Within ML-r2SCAN+rVV10 shifted to the HSE06 gap, tetragonal C$_{2}$H$_{10}$Cl$_{2}$As$_{2}$Pt (P4/mnc) is found to have a n$_{o}$(589 nm) of 2.11.
Within ML-r2SCAN+rVV10 shifted to the HSE06 gap, tetragonal RaHF (P4/nmm) is found to have a n$_{o}$(589 nm) of 1.77.
Within ML-r2SCAN+U+rVV10 shifted to the HSE06 gap, rhombohedral zirconium difluoride (ZrF$_{2}$) (R3m) is found to have a n$_{o}$(589 nm) of 3.85.
Within ML-r2SCAN shifted to the HSE06 gap, CuHg2ScS4 (I-4) is found to have a n$_{o}$(589 nm) of 3.13.
Within ML-r2SCAN shifted to the HSE06 gap, tetragonal potassium titanium oxide K4TiO4 (P42/n, #86) is found to have a n$_{o}$(589 nm) of 1.69.
Within ML-r2SCAN shifted to the HSE06 gap, trigonal TiPrSbO$_{6}$ (P312) is found to have a n$_{o}$(589 nm) of 2.05.
Within ML-r2SCAN shifted to the HSE06 gap, trigonal Ba$_{4}$Sb$_{2}$O$_{9}$ (P$\bar{3}$c1) is found to have a n$_{o}$(589 nm) of 1.92.
Within ML-r2SCAN shifted to the HSE06 gap, tetragonal ordered Hg$_{0.5}$Cd$_{0.5}$S (I$\bar{4}$2d) is found to have a n$_{o}$(589 nm) of 2.70.
trigonal titanium tribromide (TiBr$_{3}$) (P3$_{1}$) was studied in ML-r2SCAN+U+rVV10 shifted to the HSE06 gap, where its n$_{o}$(589 nm) equals 2.24.
Within ML-r2SCAN+rVV10 shifted to the HSE06 gap, hexagonal TaKTe$_{2}$ (P6$_{3}$/mmc) is found to have a n$_{o}$(589 nm) of 3.92.
trigonal Cr$_{2}$MgSnO$_{8}$ (P$\bar{3}$m1) was studied in ML-r2SCAN shifted to the HSE06 gap, where its n$_{o}$(589 nm) equals 2.37.
Cu2HfO4 (I41/a) was studied in ML-r2SCAN shifted to the HSE06 gap, where its n$_{o}$(589 nm) equals 2.49.
tetragonal CdTl$_{2}$SiS$_{4}$ (I$\bar{4}$2m) was studied in ML-r2SCAN shifted to the HSE06 gap, where its n$_{o}$(589 nm) equals 2.86.
Cs2HfI2Cl4 (P-421c) was studied in ML-r2SCAN+U+rVV10 shifted to the HSE06 gap, where its n$_{o}$(589 nm) equals 1.92.
MnSe2O5 (P4/mbm) was studied in ML-r2SCAN+U shifted to the HSE06 gap, where its n$_{o}$(589 nm) equals 1.93.
Within ML-r2SCAN+U shifted to the HSE06 gap, NaCeSnWSe6 (R3m) is found to have a n$_{o}$(589 nm) of 3.14.
Within ML-r2SCAN shifted to the HSE06 gap, trigonal PtZnSeO$_{6}$ (P$\bar{3}$1c) is found to have a n$_{o}$(589 nm) of 2.44.
Sn2SeI2 (P-3m1) was studied in ML-r2SCAN+rVV10 shifted to the HSE06 gap, where its n$_{o}$(589 nm) equals 4.43.
rhombohedral UCe$_{3}$Rb$_{4}$Se$_{8}$ (R$\bar{3}$m) was studied in ML-r2SCAN+rVV10 shifted to the HSE06 gap, where its n$_{o}$(589 nm) equals 2.32.
Within ML-r2SCAN+U shifted to the HSE06 gap, Tl2UF8 (I-42m) is found to have a n$_{o}$(589 nm) of 1.87.
Sr2TeI2 (P-3m1) was studied in ML-r2SCAN+rVV10 shifted to the HSE06 gap, where its n$_{o}$(589 nm) equals 2.13.
tetragonal IrTi$_{3}$Ca$_{4}$O$_{12}$ (P4/m) was studied in ML-r2SCAN shifted to the HSE06 gap, where its n$_{o}$(589 nm) equals 2.56.
Within ML-r2SCAN+rVV10 shifted to the HSE06 gap, RbAl3TlIn3Cl14 (R-3) is found to have a n$_{o}$(589 nm) of 1.86.
Within ML-r2SCAN shifted to the HSE06 gap, RbTl(SeO4)2 (P-3) is found to have a n$_{o}$(589 nm) of 1.78.